AuCu₂Sr₃S₁₈ [P-4] | ML-r²SCAN | estimated energy band gap 0.00 eV
Ag2ZnRuO4 [C2/c] | ML-r2SCANh | estimated energy band gap 1.21 eV